Estimated by a model fitted to DFT

* wurtzite AlN, Hf_Al substitutional defect as a nearest neighbour of Cd substituting for Al: surrogate HSE06 (remark: shallow levels aren't counted) ε(+1/0) above the valence band maximum 0.44 eV
* rock-salt MgO, nearest-neighbour pair of substitutional C on the Mg site and the S_O substitutional defect: estimated HSE06 (remark: shallow levels aren't counted) ε(0/-1) − E_V 5.43 eV
* wurtzite GaN (space group P63mc), C at a site normally held by N adjacent to the Mo_Ga substitutional defect: estimated HSE06 (remark: shallow levels aren't counted) +1/0 level relative to the VBM 2.22 eV
* m-HfO2, nearest-neighbor pair of a selenium atom occupying an oxygen site and substitutional silver on the hafnium sublattice: ML-estimated HSE06 (remark: shallow levels aren't counted) +5/+3 ionization level above the VBM 0.85 eV
* alpha-Al2O3, 1NN complex of Na substituting for Al with Zn occupying one Al site: ML-estimated HSE06 (remark: shallow levels aren't counted) transition level above valence band (-2/-3) 2.41 eV
* HfZrO4 (space group Pc), nearest-neighbor pair of a sodium atom at an interstitial site and a titanium atom occupying a hafnium site, an ordered alloy: ML-estimated HSE06 (remark: shallow levels aren't counted) E(+1/0) − E_VBM 3.42 eV
* 4H-SiC, one Sc atom in place of a host Si atom paired with the Si_i defect at nearest-neighbour distance: estimated HSE06 (remark: shallow levels aren't counted) transition level above valence band (+1/0) 2.51 eV
* β-Si3N4, first-neighbour pair formed by the Y-on-Si substitution and a single P atom replacing Si: surrogate HSE06 (remark: shallow levels aren't counted) (-2/-4) level measured from the valence band maximum 5.48 eV